HfAl3–AlN(0001) interface by ML-r²SCAN → interfacial energy γ 1.94 J/m^2
SrMoO4 (I41/a) by ML-r²SCANh → ε_s 9.2
CaMg2Co9 (R-3m), Ca and Mg on each other's sites, charge: 0 by ML-r²SCAN → formation energy of a close antisite pair 0.40 eV
non-crystalline Ga0.56Ti0.44O1.29N0.28 by ML-r²SCAN with HSE06's shift (remark: a learned potential made the glass; this method failed a lab check) → estimated Tauc-plot optical bandgap 3.63 eV
FeBeSi2 (Fm-3m), neutral Be vacancy (VBe), Be-rich conditions by ML-r²SCAN → E_form -0.78 eV
Y2Pd6P3 (P-62m), (10-10) surface by ML-r²SCAN → WF 3.81 eV
amorphous Al56Ta26Cu18 oxide by ML-r²SCAN+rVV10 (remark: a learned potential made the glass) → modulus of elasticity in tension 123 GPa
Si16S31 (P1) by ML-r²SCAN+rVV10 → estimated band-gap energy 2.66 eV
MgGa2–ZnO(10-10) interface by ML-r²SCAN with HSE06 band edges (remark: this method failed a lab check) → electron injection barrier -0.30 eV
Bi2NiTiO6 (P21/c) by ML-r²SCAN+U and HSE06 → ε_s 91
AuIn2(111)/WS2 monolayer junction by ML-r²SCAN+rVV10 → unrelaxed W_sep 0.40 J/m^2
Co6Zn5Ge (P2/m), (2 0 3) surface by ML-r²SCAN → WF 4.68 eV
Y3Zn4Ga7PdAu9 (Cmmm) by ML-r²SCAN → bulk modulus B_0 111 GPa
VP–GaAs(001) interface by ML-r²SCAN with HSE06 band edges (remark: this method failed a lab check) → electron injection barrier 0.75 eV
Cs3KAg8Bi2Sb6 (C2/m) by ML-r²SCAN+rVV10 → modulus of rigidity 14.1 GPa
Cd4BeO5 (P1) by ML-HSE → estimated band-gap energy 1.50 eV
SrGeTeO6 (P312), N substitutional on Ge (NGe), growth conditions giving the lowest defect formation energy by ML-r²SCAN with HSE06 band edges (remark: further charges may be stable) → defect formation enthalpy with the Fermi energy at midgap 5.15 eV
LiBiPtS3 (Pna21) by ML-r²SCAN → enthalpy of formation -0.71 eV/atom
Ca2N/WSe2 monolayer junction by ML-r²SCAN+rVV10 with HSE06 band edges (remark: this method failed a lab check) → electron injection barrier 0.58 eV
non-crystalline Si0.71La0.24Ca0.05O0.6N0.82 by ML-r²SCAN+rVV10 (remark: a learned potential made the glass) → formation energy -2.07 eV/atom
YMn3C6 (P21/m), interstitial Fe atom (Fe_i) by an ML model of the study of a defect (r²SCAN, against HSE06's band edges) (remark: further charges may be stable) → defect formation energy (DFE) with E_F at the center of the band gap, under defect-favoring growth conditions 2.87 eV
MgSnO3 (R-3), (10-14) surface, from the bulk band edges by ML-r²SCAN → valence band maximum below the vacuum level 8.02 eV
SrSn2O5 (Pbam) by ML-HSE → optical dielectric constant 3.60
hexagonal WS2(0001) covered by cubic CdSe(110) by ML-r²SCAN+rVV10 with HSE06 band edges → ΔE_v (CdSe relative to WS2) -0.63 eV
monolayer ZrS2 on NiSi2(111) by ML-r²SCAN+rVV10 → unrelaxed W_sep 0.72 J/m^2
monoclinic Y2SiO5(20-1) covered by cubic KF(100) by ML-r²SCAN+rVV10 with HSE06 band edges → ΔE_v (KF relative to Y2SiO5) -2.52 eV
WRe2P (P-6m2), (0001) surface by ML-r²SCAN → WF 5.31 eV
HfB2–Si(001) interface by ML-r²SCAN with HSE06 band edges (remark: this method failed a lab check) → electron injection barrier 0.40 eV
amorphous Ga53Au47 oxynitride with 27% N by ML-r²SCAN (remark: a learned potential made the glass) → estimated band gap (tail states included) 2.01 eV
SrCaCu(PO4)2 (P-1), (1 1 0) surface by ML-r²SCAN → valence band maximum below the vacuum level 5.84 eV
UTcCu (P4/nmm), (001) surface by ML-RPBE → C adsorption energy (RPBE) 1.58 eV
TlBF6 (R-3c) by ML-r²SCAN → modulus of rigidity 14.3 GPa